| crystal | space group | method | shear modulus [GPa] |
|---|---|---|---|
| Ca1 O6 Pt3 | Immm | ML-DFT (r2SCAN) | 69 |
| C8H10MnN4O6S2 | P-1 | ML-r2SCAN+rVV10 | 9 |